# Properties predicted by machine learning for possibly hypothetical materials

| Compound | Symmetry | Functional | Result |
|---|---|---|---|
| HfSiS/monolayer GeSe | - | ML-r²SCAN+rVV10 | ideal work of separation (unrelaxed) 0.36 J/m² |
| tetragonal B18H16S2 | P-4 | ML-r²SCAN+rVV10 | m_e* 2.9 m₀ |